As discussed, the ML-estimated thermal expansion coefficient of GeNiO4Tl2 (Cmc2_1) is 28.1 10⁻⁶/K.